## In0.3125Ga0.6875As0.875P0.125/Si1−xGex (x = 0.21875), coherently strained to (001)-oriented InP
ML-HSE06 with spin–orbit coupling results
remark: this method failed a lab check
valence-band offset (In0.3125Ga0.6875As0.875P0.125 minus Si0.78125Ge0.21875): -0.13 eV

## In0.1875Ga0.8125As0.6875Sb0.3125/In0.125Al0.6875Ga0.1875As0.4375Sb0.5625, coherently strained to (110)-oriented InP
ML-HSE06 with spin–orbit coupling results
remark: this method failed a lab check
valence-band offset (In0.1875Ga0.8125As0.6875Sb0.3125 minus In0.125Al0.6875Ga0.1875As0.4375Sb0.5625): 0.09 eV

## In0.625Al0.1875Ga0.1875As/In0.75Al0.25As0.25P0.75, coherently strained to (001)-oriented InP
ML-HSE06 with spin–orbit coupling results
remark: this method failed a lab check
valence-band offset (In0.625Al0.1875Ga0.1875As minus In0.75Al0.25As0.25P0.75): 0.33 eV

## GaAs/In0.125Al0.1875Ga0.6875As, coherently strained to (001)-oriented AlAs
ML-HSE06 with spin–orbit coupling results
remark: this method failed a lab check
valence-band offset (GaAs minus In0.125Al0.1875Ga0.6875As): 0.07 eV

## Al0.875Ga0.125As0.6875P0.3125/ZnS1−xTex (x = 0.4375), coherently strained to (001)-oriented GaAs
ML-HSE06 with spin–orbit coupling results
remark: this method failed a lab check
valence-band offset (Al0.875Ga0.125As0.6875P0.3125 minus ZnS0.5625Te0.4375): -0.05 eV

## In0.25Al0.5625Ga0.1875P/GaAs1−xSbx (x = 0.1875), coherently strained to (001)-oriented In0.0625Al0.9375P
ML-HSE06 with spin–orbit coupling results
remark: this method failed a lab check
valence-band offset (In0.25Al0.5625Ga0.1875P minus GaAs0.8125Sb0.1875): -1.25 eV

## InAs1−xPx (x = 0.875)/Al0.375Ga0.625As0.0625Sb0.9375, coherently strained to (001)-oriented GaSb
ML-HSE06 with spin–orbit coupling results
remark: this method failed a lab check
valence-band offset (InAs0.125P0.875 minus Al0.375Ga0.625As0.0625Sb0.9375): -0.60 eV

## Si0.96875Ge0.03125/Si on Si0.125Ge0.875(001)
ML-HSE06 with spin–orbit coupling results
remark: this method failed a lab check
valence-band offset (Si0.96875Ge0.03125 minus Si): 0.01 eV

## AlAs1−xPx (x = 0.6875)/In0.1875Al0.8125As0.3125P0.6875, coherently strained to (001)-oriented In0.25Ga0.75As
ML-HSE06 with spin–orbit coupling results
remark: this method failed a lab check
valence-band offset (AlAs0.3125P0.6875 minus In0.1875Al0.8125As0.3125P0.6875): -0.05 eV

## GaAs0.625Sb0.375/In0.5Al0.4375Ga0.0625Sb on GaAs0.1875Sb0.8125(001)
ML-HSE06 with spin–orbit coupling results
remark: this method failed a lab check
valence-band offset (GaAs0.625Sb0.375 minus In0.5Al0.4375Ga0.0625Sb): -0.22 eV

## InxGa1−xAs (x = 0.25)/AlxGa1−xAs (x = 0.6875), coherently strained to (110)-oriented Ge
ML-HSE06 with spin–orbit coupling results
remark: this method failed a lab check
valence-band offset (In0.25Ga0.75As minus Al0.6875Ga0.3125As): 0.53 eV

## In0.1875Ga0.8125As0.4375Sb0.5625/Hg0.1875Mg0.8125Se0.875Te0.125, coherently strained to (001)-oriented In0.3125Ga0.6875Sb
ML-HSE06 with spin–orbit coupling results
remark: this method failed a lab check
valence-band offset (In0.1875Ga0.8125As0.4375Sb0.5625 minus Hg0.1875Mg0.8125Se0.875Te0.125): 1.42 eV